compound & symmetry & system & functional & remark & result \\
\hline
LaZn(100)/SnF₄(001) interface & - & - & ML-r2SCAN+rVV10 with HSE06 band edges & this method failed a lab check & Schottky barrier height for electrons -0.1 eV \\
AlAs0.4375P0.5625/In0.4375Al0.125Ga0.4375P on GaAs(001) & - & - & ML-HSE06 + SOC & this method failed a lab check & conduction band offset (In₀.₄₃₇₅Al₀.₁₂₅Ga₀.₄₃₇₅P relative to AlAs₀.₄₃₇₅P₀.₅₆₂₅) 0.4 eV \\
lead sulphide & Fm3̄m & S vacancy diffusion, ion charge: -2, path: the easiest & ML-r2SCAN on a learned potential's paths & - & diffusion energy barrier 1.5 eV \\
In₁₅Sn₃PoSb₉Se₆ & Pbcn & - & ML-r2SCAN+rVV10 & - & predicted electronic band gap 0.3 eV \\
Lu/CdZnTe₂(110) & - & - & ML-DFT-r2SCAN & - & interface energy -1.7 J m⁻² \\
Ba₈Bi₄OF₂ & I4/mmm & (001)-oriented surface, from the bulk band edges & ML-DFT-HSE06 & - & IP 3.2 eV \\
Sr₈SiNi₆Ge₃Sb₄Rh₁₈ & P6₃/mmc & - & ML-DFT-r2SCAN & - & plasma energy ħω_p 2.2 eV \\
Au(001) on top of KCl(110) & - & - & ML-r2SCAN+rVV10 & this method failed a lab check & interfacial cleavage energy 0.4 J m⁻² \\
MgMo2 & Fd-3m & - & ML-DFT-r2SCAN & - & predicted electronic band gap 0.0 eV \\
monolayer PdSe2 on Ti(11-20) & - & - & ML-r2SCAN+rVV10 & - & energy per unit area to separate the interface into unrelaxed slabs 6.8 J m⁻² \\
amorphous 85Al₂O₃-15P₂O₅ (mol%) & - & - & ML-r2SCAN with HSE06's shift & a learned potential made the glass; this method failed a lab check & predicted Tauc bandgap Eg 6.0 eV \\
R-3m NaYS2(0001) on P21/m PbTi3O7(001) & - & - & ML-r2SCAN+rVV10 with HSE06 band edges & - & valence band offset (NaYS₂ relative to PbTi₃O₇) 1.0 eV \\